Estimates, from a fitted model

For each compound: ML-estimated volume modulus [gigapascals]; ML-estimated thermal conductivity [W/(m K)]
In2Mg2Se14Sr6Zn3 is 46.4 0.65
GaNaS2 is 36.0 3.5
P-1 KFe2Mo3O12 is 41.2 2.6
SbSe is 39.8 1.0
BaCoWO6 is 84 2.7
strontium monohydride (SrH) (P6_3mc) is 27.3 34
Fe3Ho2O6 is 133 3.1
Rb2TeO4 is 32.9 1.5
O3PrY is 149 2.4
PdN2 is 127 60
Cl0.8Br0.2 is 6.9 1.1
Pnnm MnSb2 is 52 4.4
EuF9Mn3 is 78 2.4
Ti3Mn2Te10 is 31.5 3.5
Mn2.44Fe0.5Si0.5P0.56 is 123 5.2
P4_2/mnm Ge0.85O2Ti0.15 is 230 13
CeSe3Sr is 51 1.2
C2/m AgBaS3Yb is 54 1.0
LiSc(CN2)2 is 62 7.1
Mo0.3Pt0.7Te2 is 49.2 7.0
Nb2O9Sr4 is 98 2.3
Sc0.9Zr0.1F3.4 is 68 6.4
B7MnNb2 is 254 43
Ibam FeK2S2 is 26.4 1.8
Ni3Ge7 is 124 34
CuPd6 is 182 74
NbGa2 is 130 16
H6Sr2Ti is 47.8 4.8
AgNiPd8 is 176 67
PSiS is 21.7 7.9
BrFeO is 32.6 6.9
Zr3Si0.18Ge0.82C2 is 170 24